Task: estimate the ML-r²SCAN+rVV10 with HSE06 band edges result for 1L-HfS2 in contact with Cu(100) (remark: this method failed a lab check).
Answer: electron barrier 0.29 eV

Task: estimate the ML-r²SCAN+rVV10 result for Cs2ZrSe3 (No. 12).
Answer: estimated band gap 1.86 eV